Machine-learning estimates, not calculations

## 2H-MoS2 (space group P63/mmc), Mg on Mo's site next to Ta on Mo's site
estimated HSE06 results
E_bind for Mg_Mo′′′ + Ta_Mo′ → (Mg_Mo–Ta_Mo)′′′′ (> 0 is attractive): -1.3 eV

## rhombohedral LaAlO3 (space group No. 167), Ga–N complex (Ga_La–N_O)
estimated HSE06 results
E_bind for Ga_La^× + N_O′ → (Ga_La–N_O)′ (> 0 is attractive): 0.47 eV

## sapphire (Al2O3), Fe–W complex (Fe_Al–W_Al)
surrogate HSE06 results
E_bind for Fe_Al′′ + W_Al′′ → (Fe_Al–W_Al)′′′′ (> 0 is attractive): -0.14 eV

## monoclinic HfO2 (space group P21/c), Nb on Hf's site next to W on Hf's site
surrogate HSE06 results
E_bind for Nb_Hf^• + W_Hf^• → (Nb_Hf–W_Hf)^•• (> 0 is attractive): -0.11 eV

## wurtzite GaN (space group P63mc), Mo on Ga's site next to Si on Ga's site
ML-estimated HSE06 results
remark: shallow levels aren't counted
(0/+) charge transition level above the VBM: 3.16 eV

## wurtzite BeO (space group P63mc), Li on Be's site next to Sb on Be's site
surrogate HSE06 results
remark: shallow levels aren't counted
(0/2+) charge transition level above the VBM: 3.71 eV

## monoclinic ZrO2, Sr–Ni complex (Sr_Zr–Ni_i)
ML-predicted HSE06 results
E_bind for Sr_Zr^× + Ni_i^•• → (Sr_Zr–Ni_i)^•• (> 0 is attractive): 0.61 eV

## α-quartz GeO2 (space group No. 152), Ca incorporated on the Ge sublattice next to the vanadium interstitial
ML-HSE06 results
remark: shallow levels aren't counted
(0/+) charge transition level below the CBM: 3.5 eV

## monoclinic Ga2O3, C–Zn complex (C_Ga–Zn_Ga)
ML-estimated HSE06 results
remark: shallow levels aren't counted
(0/+) charge transition level above the VBM: 1.08 eV

## zinc-blende InP (space group F-43m), O on P's site next to interstitial Li
ML-predicted HSE06 results
remark: shallow levels aren't counted
(0/+) charge transition level above the VBM: 0.97 eV

## Ga1 In1 O4 Zn1 (space group No. 10), Ba–Mn complex (Ba_Ga–Mn_Zn), an ordered alloy
ML-HSE06 results
E_bind for Ba_Ga^• + Mn_Zn^• → (Ba_Ga–Mn_Zn)^•• (> 0 is attractive): 0.25 eV

## hexagonal La2O3 (space group P-3m1), Ca on La's site next to Y on La's site
ML-HSE06 results
remark: shallow levels aren't counted
(-/0) charge transition level above the VBM: 0.72 eV

## zinc-blende GaAs (space group F-43m), Li on Ga's site next to interstitial O
ML-predicted HSE06 results
remark: shallow levels aren't counted
(-/0) charge transition level above the VBM: 0.35 eV

## c-BN, Nb–O complex (Nb_B–O_N)
ML-predicted HSE06 results
E_bind for n-type limit, E_F = E_c (> 0 is attractive): 3.17 eV

## 4H-SiC (space group P63mc), Cl on Si's site next to interstitial K
estimated HSE06 results
E_bind for neutral defects (> 0 is attractive): 2.15 eV

## Ge, Al–Se complex (Al_Ge–Se_Ge)
ML-HSE06 results
E_bind for Al_Ge′ + Se_Ge^•• → (Al_Ge–Se_Ge)^• (> 0 is attractive): 1 eV

## HfZrO4 (space group Pc), Mg on Hf's site next to a vacancy of Zr, an ordered alloy
estimated HSE06 results
E_bind for n-type limit, E_F = E_c (> 0 is attractive): -0.91 eV

## Ca1 F2 (space group No. 225), interstitial Ga (Ga_i) diffusion, fluorite-type, 1+ charge state
surrogate HSE06 results
migration barrier: 1.11 eV

## β-Si3N4, Li–Si complex (Li_Si–Si_i)
ML-estimated HSE06 results
remark: shallow levels aren't counted
(0/+) charge transition level below the CBM: 4.21 eV

## Se1 Zn1, diffusion of Zn-site Cu via Zn vacancies, 2- charge state
ML-r2SCAN results
migration barrier: 1.3 eV

## CuAu-I ordered In0.5Ga0.5As, Nb–K complex (Nb_Ga–K_i), an ordered alloy
ML-estimated HSE06 results
E_bind for n-type limit, E_F = E_c (> 0 is attractive): 0.2 eV

## 2H-WSe2 (space group P63/mmc), Zr on W's site next to a vacancy of W
ML-predicted HSE06 results
remark: shallow levels aren't counted
(3-/2-) charge transition level above the VBM: 1.29 eV

## α-quartz SiO2, Fe–K complex (Fe_i–K_i)
surrogate HSE06 results
E_bind for Fe_i^• + K_i^• → (Fe_i–K_i)^•• (> 0 is attractive): -0.95 eV

## rutile SnO2 (space group No. 136), Na–Co complex (Na_Sn–Co_i)
ML-estimated HSE06 results
E_bind for Na_Sn′′ + Co_i^•• → (Na_Sn–Co_i)^× (> 0 is attractive): 3.45 eV

## Al1 N1, Zn–Cl complex (Zn_Al–Cl_i)
surrogate HSE06 results
E_bind for n-type limit, E_F = E_c (> 0 is attractive): -0.08 eV

## Si2N2O (space group Cmc21), Cl on N's site next to interstitial H
ML-estimated HSE06 results
E_bind for neutral defects (> 0 is attractive): 2.09 eV

## alpha-SnO (space group No. 129), C–S complex (C_Sn–S_O)
estimated HSE06 results
remark: shallow levels aren't counted
(0/2+) charge transition level above the VBM: 0.24 eV

## bixbyite In2O3 (space group Ia-3), Be on In's site next to Cd on In's site
estimated HSE06 results
E_bind for neutral defects (> 0 is attractive): 1.08 eV

## Si, Mg at a substitutional site next to the vanadium interstitial
ML-HSE06 results
remark: shallow levels aren't counted
(-/0) charge transition level above the VBM: 1.12 eV

## Cd1 Te1, diffusion of Te-site N via Te vacancies, 2+ charge state
ML-r2SCAN results
migration barrier: 1.4 eV

## C (space group Fd-3m), Be on C's site next to Zn on C's site
surrogate HSE06 results
remark: shallow levels aren't counted
(2-/-) charge transition level above the VBM: 3.46 eV

## LiTaO3 (space group R3c), Mn migration by the interstitial mechanism, rhombohedral, charge +3
surrogate r2SCAN results
migration barrier: 1.82 eV